ML-r2SCAN, quasi-harmonic to first order gives LaAlO3 (lanthanum aluminate) in Pna2_1 an αV/3 at room temperature (r2SCAN) of 8 ×10⁻⁶ K⁻¹. ML-r2SCAN, quasi-harmonic to first order predicts that Sc5P3 in Pnma has an αV/3 at room temperature (r2SCAN) of 11 ×10⁻⁶ K⁻¹. ML-r²SCAN predicts that LaCo2Si2 in Pm has an average linear thermal expansivity at room temperature of 9 ×10⁻⁶ K⁻¹. ML-r2SCAN, quasi-harmonic to first order predicts that SrMgZn2 in Pnma has an αV/3 at room temperature (r2SCAN) of 21 ×10⁻⁶ K⁻¹. ML-r²SCAN gives Hf6Zr2C in R3m an average linear thermal expansivity at room temperature of 6 ×10⁻⁶ K⁻¹. ML-r2SCAN, quasi-harmonic to first order predicts that cubic pyrochlore Pt2Gd2O7 has an αV/3 at room temperature (r2SCAN) of 6 ×10⁻⁶ K⁻¹. ML-r2SCAN, quasi-harmonic to first order predicts that Nb2Pt21B6 in Fm-3m has an αV/3 at room temperature (r2SCAN) of 9 ×10⁻⁶ K⁻¹. ML-r2SCAN, quasi-harmonic to first order gives LaCoSO6 in P6_322 an αV/3 at room temperature (r2SCAN) of 4 ×10⁻⁶ K⁻¹.